Estimates, from a fitted model

For each compound: ML-estimated indentation hardness [GPa]; ML-estimated atomic volume Ω [Å³]; ML-estimated polycrystalline bulk modulus [gigapascals]; ML-estimated Debye temperature [K]; ML-estimated shear modulus [GPa]
intermetallic ScCu₂Pb: 2.7, 17.07, 92, 248, 37.4
Al₁₂Se (aluminum selenide): 2.8, 17.68, 73, 425, 36.8
intermetallic Sr₂Ga₄Au₃Pb: 2.9, 22.1, 68, 185, 21.2
Ba₁₀Y₃Ti₄N₁₅ (barium yttrium titanium nitride): 6.2, 19.13, 77, 303, 37.1
Sb2.92Pb0.004Sn0.016Te1.01Se1.73O0.32: 1.1, 28.0, 40.4, 181, 18.5
Hf2P2O: 9, 18.02, 125, 305, 55
Ru₁₇Si₃₁ (ruthenium silicide): 13, 13.71, 203, 595, 118
Sr₃CoTa₂O₉ (strontium cobalt tantalum oxide): 9, 12.78, 157, 424, 76
Ce₁₁Zr₄Sb₂₂ (cerium zirconium antimonide): 3.8, 27.3, 68, 226, 38.4
Ir₀.₆₇O₀.₂Se₁.₈: 4.8, 19.09, 99, 249, 47.7
CsPrCuS₃ (cesium praseodymium copper sulfide): 2.2, 26.3, 37.4, 224, 20.1
intermetallic Mn₅CuSn₃: 3.4, 16.68, 69, 289, 42.1
intermetallic Cu₁.₄₄Pd₀.₅₆: 2.8, 12.67, 154, 316, 47.6
Ti₀.₈Al₀.₂O (titanium aluminum oxide) (Fm3̄m): 11, 10.24, 203, 668, 100
Gd2.97Nd0.03La1.994Cr0.006Ga3O12: 8, 14.28, 135, 393, 55
P4/mmm Pt₂.₂₆₉Ir₀.₀₁₂Fe₀.₇₃Pd₀.₉₆₂Ag₀.₀₂₇: 2.7, 14.47, 232, 272, 77